Machine-learning estimates, not calculations

surrogate r2SCAN+rVV10 predicts that orthorhombic NiSi(011) with a cubic Al(111) overlayer has a work of separation (WoS) of 2.21 J m⁻².
surrogate r2SCAN+rVV10 gives cubic Ti3AlN(100) with a cubic Y2C3(100) overlayer a work of separation (WoS) of 2.45 J m⁻².
surrogate r2SCAN+rVV10 gives cubic SrTiO3(100) with an orthorhombic NiB(110) overlayer (remark: this method failed a lab check: work of separation) a work of separation (WoS) of 1.67 J m⁻².
surrogate r2SCAN+rVV10 gives orthorhombic Ga(100) with a cubic MgPd(110) overlayer a work of separation (WoS) of 1.97 J m⁻².
surrogate r2SCAN+rVV10 predicts that P63/mmc Ti(10-10) on Im-3m Fe(100) has a work of separation (WoS) of 5.24 J m⁻².
surrogate r2SCAN+rVV10 gives Ag(111) on MnP-type NiSi(210) (remark: this method has passed no lab check, and failed one on pairs that react) an interfacial cleavage energy of 2.2 J m⁻².
surrogate r2SCAN+rVV10 predicts that tetragonal ZnIn2Se4(001) with a cubic PdCu3(100) overlayer (remark: this method failed a lab check: work of separation) has a work of separation (WoS) of 1.58 J m⁻².
surrogate r2SCAN+rVV10 predicts that hexagonal Sr3GaN3(0001) with a TiO2(112) [I4_1/amd] overlayer has a work of separation (WoS) of 0.89 J m⁻².
surrogate r2SCAN+rVV10 gives Pnnm NiSb2(101) on I-4 ZnIn2Te4(100) (remark: this method failed a lab check: work of separation) a work of separation (WoS) of 0.6 J m⁻².
surrogate r2SCAN+rVV10 gives cubic RbCaF3(100) with a cubic Ir(100) overlayer (remark: this method failed a lab check: work of separation) a work of separation (WoS) of 0.68 J m⁻².
surrogate r2SCAN+rVV10 gives orthorhombic Ag2SeO4(011) with a cubic ScNi2(110) overlayer (remark: this method failed a lab check: work of separation) a work of separation (WoS) of 3.17 J m⁻².
surrogate r2SCAN+rVV10 gives hexagonal Ti5Si3(10-10) with a hexagonal ThNi2(10-10) overlayer a work of separation (WoS) of 4.69 J m⁻².